Estimates, from a fitted model

compound | ML-estimated polycrystalline bulk modulus [GPa]
Zn0.6Cu0.4Se 65
Li3AlSi2Se6 36.0
CuO0.3S0.7 78
BaAl12Rh4 110
Mn3Al2Ge3O12 172
As4H4NClO6 25.0
Ba2GeO4 74
Ni8Ga8La7 [I-42m, tetragonal] 77
YK3H6 21.4
Bi2SrSc2O7 [I4/mmm] 105
LaSi6 [Cmcm, orthorhombic] 92
In0.08Fe0.92Cl2 24.0
LaPt3B 163
Ca2BaSb2O8 107
TlK3 7.3
MoBi3ZnK9O13 32.9